Output of a DFT surrogate for real and hypothetical materials (not simulated directly)

ML-r²SCAN+rVV10 run on Lu₂TiCr₂Ag₂Se₉ (No. 2), Cr_Ti + Ti_Cr antisite pair, charge: 0 finished: formation energy of a pair of neighbouring anti-site defects = -0.05 eV
ML-DFT-r2SCAN run on LiPdIO6 (P-31c), neutral Pd vacancy, Pd-rich finished: E_f = 6.41 eV
ML-r²SCAN+rVV10 with HSE06 band edges run on R-3m La2GeI2(0001) on F-43m BN(100) finished: barrier height for holes going from the film to the substrate = 1.60 eV
ML-DD-RSH-CAM run on ZnBeTe₂ (No. 160), Te vacancy (V_Te) (remark: further charges may be stable) finished: (−1/0) level relative to the valence band maximum = 1.78 eV
ML-r²SCAN+rVV10 run on CaAsRbBr₆ (No. 163) finished: me* = 2.8 m_0
ML-DFT-r2SCAN run on Ni₃Sn₄ contact on diamond (110) finished: interfacial energy γ = 4.20 J m-2
ML-DFT-r2SCAN run on largely disordered HfNi deposited on Al₂O₃ (remark: a learned potential made the glass; this method failed a lab check) finished: effective workfunction Φ_eff = 3.65 eV
ML-r²SCAN+rVV10 with HSE06 band edges run on MgTe (10-10) [P6₃mc]/PbSe (110) [Fm-3m] heterointerface finished: barrier height for holes going from the film to the substrate = -0.71 eV